Values estimated by a neural network for real and hypothetical materials (not calculations):

monoclinic AgPtTeO6 (C2/c), (201) face, from the bulk band edges by ML-DFT (r2SCAN) -> ionization energy 6.68 eV
rhombohedral BeS (beryllium sulphide) (R3m), (11-20) face, from the bulk band edges by ML-hybrid DFT (HSE06) -> ionization energy 7.04 eV
monoclinic LuGaO2(O2) (Cm), (010) face, from the bulk band edges by ML-DFT (r2SCAN) -> ionization energy 5.61 eV
SmSeF (P4/nmm), (001) surface, from the bulk band edges by ML-DFT (r2SCAN) (remark: 4f levels left out) -> ionization energy 6.48 eV
GePN3 (Cc), (221) surface, from the bulk band edges by ML-DFT (r2SCAN) -> ionization energy 7.18 eV
cubic SbB3O6 (P213), (211) face, from the bulk band edges by ML-hybrid DFT (HSE06) -> ionization energy 8.46 eV
monoclinic IrSiSe (P21/c), (010) face, from the bulk band edges by ML-DFT (r2SCAN) -> ionization energy 5.82 eV
tetragonal ordered Mg0.5Cd0.5Se (P-4m2), (001) face, from the bulk band edges by ML-hybrid DFT (HSE06) -> ionization energy 6.36 eV
cubic double perovskite Sr2InSbO6, (111) face, from the bulk band edges by ML-DFT (r2SCAN) -> ionization energy 4.68 eV
monoclinic CrSO4 (C2/c), (001) face, from the bulk band edges by ML-DFT (r2SCAN) -> ionization energy 5.97 eV
InGa3Te2Se2 (C2/m), (31-1) surface, from the bulk band edges by ML-r2SCAN+rVV10 -> ionization energy 5.21 eV
orthorhombic BaGe5O11 (Pnma), (201) face, from the bulk band edges by ML-DFT (r2SCAN) -> ionization energy 7.72 eV
triclinic Cr2B8O15 (P-1), (01-1) face, from the bulk band edges by ML-DFT (r2SCAN) -> ionization energy 6.97 eV
KTi2H2I11 (P-1), (001) surface, from the bulk band edges by ML-DFT (r2SCAN) -> ionization energy 6.23 eV
tetragonal SrHfN2 (I41/amd), (100) face, from the bulk band edges by ML-hybrid DFT (HSE06) -> ionization energy 3.19 eV
orthorhombic K2As3 (Fmmm), (111) face, from the bulk band edges by ML-hybrid DFT (HSE06) -> ionization energy 3.09 eV